Surrogate-model predictions

cubic Nb(110)/trigonal Li2ZrF6(10-10)
functional: ML-r²SCAN+rVV10
remark: this method failed a lab check: work of separation
work of separation (WoS): 0.38 J/m2

cubic LaRu2(100)/orthorhombic MoO3(100)
functional: ML-r²SCAN+rVV10
remark: this method failed a lab check: work of separation
work of separation (WoS): 3.37 J/m2